A fitted model's guesses for possibly hypothetical materials

When Ti3Ir on amorphous HfSiO4 is calculated with ML-DFT-r2SCAN (remark: a learned potential made the glass; this method failed a lab check), the effective workfunction Φ_eff is 3.94 eV. We ran ML-DFT-HSE06 on the monoclinic Ca₁₀Ta₂Se₃N₈(001) surface [P2₁] (from the bulk band edges) and found that its VBM depth below vacuum is 3.53 eV. We ran ML-r2SCAN+U on monoclinic YMnF₆ [C2/c] and found that its effective hole mass is 7.7 m_e. When an isolated Ga impurity in hexagonal elemental ruthenium [P6₃/mmc] is calculated with ML-DFT-r2SCAN, the solution energy referenced to the solute's elemental chemical potential is -0.06 eV.